Machine-learning estimates for known or invented materials

We ran ML-DFT-r2SCAN on Co1 Mn3 O8 Zn1 (space group Cm, no. 8) (remark: without LO-TO splitting) and found that its maximum zone-center phonon frequency (no LO-TO splitting) is 680 cm^-1.

When C2 La3 (space group R-3m, no. 166) is calculated with ML-r2SCAN+rVV10 (remark: without LO-TO splitting), the maximum zone-center phonon frequency (no LO-TO splitting) is 463 cm^-1.

When Rb4ZrTe4 (space group P42/nmc) is calculated with ML-r2SCAN+rVV10 (remark: without LO-TO splitting), the maximum zone-center phonon frequency (no LO-TO splitting) is 227 cm^-1.

When Fe1 Gd1 O3 (space group P6_3/mmc, no. 194) is calculated with ML-r2SCAN+U (remark: without LO-TO splitting), the maximum zone-center phonon frequency (no LO-TO splitting) is 711 cm^-1.

When O3 Sc3 Se1 (space group R-3, no. 148) is calculated with ML-r2SCAN+U (remark: without LO-TO splitting), the maximum zone-center phonon frequency (no LO-TO splitting) is 554 cm^-1.

When InAl7N8 (space group Cm) is calculated with ML-DFT-r2SCAN (remark: without LO-TO splitting), the maximum zone-center phonon frequency (no LO-TO splitting) is 763 cm^-1.

We ran ML-DFT-r2SCAN on Ba2RhO5 (space group Pnma) (remark: without LO-TO splitting) and found that its maximum zone-center phonon frequency (no LO-TO splitting) is 718 cm^-1.

When double perovskite He2CaZrF6 is calculated with ML-DFT-r2SCAN (remark: without LO-TO splitting), the maximum zone-center phonon frequency (no LO-TO splitting) is 698 cm^-1.

When Ge1 Ho2 Mg1 O6 (space group P2_1/c, no. 14) is calculated with ML-DFT-r2SCAN (remark: without LO-TO splitting), the maximum zone-center phonon frequency (no LO-TO splitting) is 691 cm^-1.

When F2 O1 Se3 V2 (space group P4/n, no. 85) is calculated with ML-r2SCAN+rVV10 (remark: without LO-TO splitting), the maximum zone-center phonon frequency (no LO-TO splitting) is 708 cm^-1.

When YNiSn3 (space group I4/mmm) is calculated with ML-DFT-r2SCAN (remark: without LO-TO splitting), the maximum zone-center phonon frequency (no LO-TO splitting) is 229 cm^-1.

When Al8 N7 Sb1 (space group F-43m, no. 216) is calculated with ML-DFT-r2SCAN (remark: without LO-TO splitting), the maximum zone-center phonon frequency (no LO-TO splitting) is 753 cm^-1.

When SrTe2 (space group I4/mcm) is calculated with ML-r2SCAN+rVV10 (remark: without LO-TO splitting), the maximum zone-center phonon frequency (no LO-TO splitting) is 182 cm^-1.

When CaSiF6 (space group R-3) is calculated with ML-DFT-r2SCAN (remark: without LO-TO splitting), the maximum zone-center phonon frequency (no LO-TO splitting) is 737 cm^-1.

When Ga3 H3 Sb4 (space group Cmc2_1, no. 36) is calculated with ML-HSEsol (remark: without LO-TO splitting), the maximum zone-center phonon frequency (no LO-TO splitting) is 2022 cm^-1.

When Ba1 Cr2 O5 Pb1 (space group Pnma, no. 62) is calculated with ML-PBEsol+U (remark: without LO-TO splitting), the maximum zone-center phonon frequency (no LO-TO splitting) is 703 cm^-1.

We ran ML-r2SCAN0 on AcAsO4 (space group P6222) (remark: without LO-TO splitting) and found that its maximum zone-center phonon frequency (no LO-TO splitting) is 913 cm^-1.

When As2 Ca1 Ge1 O6 (space group R3, no. 146) is calculated with ML-DFT-r2SCAN (remark: without LO-TO splitting), the maximum zone-center phonon frequency (no LO-TO splitting) is 787 cm^-1.

When Sr2Li6CeNb2N8 (space group R3m) is calculated with ML-DFT-r2SCAN (remark: without LO-TO splitting), the maximum zone-center phonon frequency (no LO-TO splitting) is 804 cm^-1.

When SrAg2SiSeS3 (space group Cm) is calculated with ML-DFT-r2SCAN (remark: without LO-TO splitting), the maximum zone-center phonon frequency (no LO-TO splitting) is 518 cm^-1.

We ran ML-r2SCAN+U on nickel niobate (space group C2/m, no. 12) (remark: without LO-TO splitting) and found that its maximum zone-center phonon frequency (no LO-TO splitting) is 864 cm^-1.

We ran ML-DFT-r2SCAN on RbY9Sc3Ta5S26 (space group Cm) (remark: without LO-TO splitting) and found that its maximum zone-center phonon frequency (no LO-TO splitting) is 396 cm^-1.

We ran ML-r2SCAN+U on Y4Mg2SiGeO12 (space group P4/mmm) (remark: without LO-TO splitting) and found that its maximum zone-center phonon frequency (no LO-TO splitting) is 902 cm^-1.

We ran ML-DFT-r2SCAN on Al1 Mn1 Te4 Zn1 (space group Imma, no. 74) (remark: without LO-TO splitting) and found that its maximum zone-center phonon frequency (no LO-TO splitting) is 267 cm^-1.